* monolayer BiOCl on Os(10-10): ML-r2SCAN+rVV10 unrelaxed W_sep 0.63 J/m2
* 1L h-BN/Fe(110): ML-r2SCAN+rVV10 unrelaxed W_sep 1.15 J/m2
* 1L antimonene/NbC(100): ML-r2SCAN+rVV10 unrelaxed W_sep 0.76 J/m2
* monolayer WSSe (Se side down) on Hf(10-10): ML-r2SCAN+rVV10 unrelaxed W_sep 1.50 J/m2
* monolayer BiOCl on Au(100): ML-r2SCAN+rVV10 unrelaxed W_sep 0.40 J/m2
* 1L MoSi₂N₄/Cu(110): ML-r2SCAN+rVV10 unrelaxed W_sep 0.52 J/m2
* monolayer arsenene on Ag(100): ML-r2SCAN+rVV10 unrelaxed W_sep 0.82 J/m2
* 1L Bi₂Se₃/Ir(110): ML-r2SCAN+rVV10 unrelaxed W_sep 3.36 J/m2
* monolayer GeS on Ir(110): ML-r2SCAN+rVV10 unrelaxed W_sep 4.23 J/m2
* 1L WSe₂/NiAl(110): ML-r2SCAN+rVV10 unrelaxed W_sep 0.57 J/m2
* 1L GeSe/ZrSiS: ML-r2SCAN+rVV10 unrelaxed W_sep 0.36 J/m2
* monolayer HfSe2 on Hf(0001): ML-r2SCAN+rVV10 unrelaxed W_sep 1.97 J/m2